Surrogate-model predictions

2H-Se2W, Na_W-Re_W associate by ML-HSE06 hybrid DFT -> binding energy E_b (positive means attraction) for neutral pair from neutral constituents 1.61 eV
HfO2 [Pca21], B on Hf's site next to S on O's site by ML-HSE06 hybrid DFT -> binding energy E_b (positive means attraction) for E_F = E_v + E_g/2 1.95 eV
periclase (MgO), F_O-Co_i associate by ML-HSE06 hybrid DFT -> binding energy E_b (positive means attraction) for F_O^• + Co_i^••• -> (F_O–Co_i)^•••• -1.36 eV
zincblende TeZn, Mo_Zn-Ti_Zn associate by estimated HSE06 hybrid DFT (remark: shallow levels aren't counted) -> E(-1/0) - E_VBM 1.96 eV
wurtzite OZn [P6_3mc, hexagonal], Lu_Zn-Mg_Zn associate by estimated HSE06 hybrid DFT -> binding energy E_b (positive means attraction) for neutral pair from neutral constituents 0.01 eV
HfO4Zr [Pc, monoclinic], Be_Zr-Hf_Zr associate, ordered alloy by ML-estimated HSE06 hybrid DFT -> binding energy E_b (positive means attraction) for Be_Zr′ + Hf_Zr^× -> (Be_Zr–Hf_Zr)′ 0.19 eV
hexagonal La2O3, C_O-Mo_La associate by ML-predicted HSE06 hybrid DFT (remark: shallow levels aren't counted) -> E(+7/+8) - E_VBM 1.37 eV
tetragonal O3SrTi, Fe_Ti-Vac_Sr associate by surrogate HSE06 hybrid DFT -> binding energy E_b (positive means attraction) for Fe_Ti^× + Vac_Sr′′ -> (Fe_Ti–Vac_Sr)′′ -0.04 eV
zincblende SZn, palladium diffusing interstitially, charge state +2 by ML-estimated HSE06 hybrid DFT -> migration barrier 0.8 eV
monoclinic O2Zr, copper diffusing interstitially, charge state 0 by ML-predicted HSE06 hybrid DFT -> migration barrier 1.85 eV
zincblende InP, nickel diffusing interstitially, charge state 0 by ML-estimated r2SCAN meta-GGA -> migration barrier 0.74 eV
corundum Al2O3, molybdenum diffusing interstitially, charge state +6 by estimated HSE06 hybrid DFT -> migration barrier 4.87 eV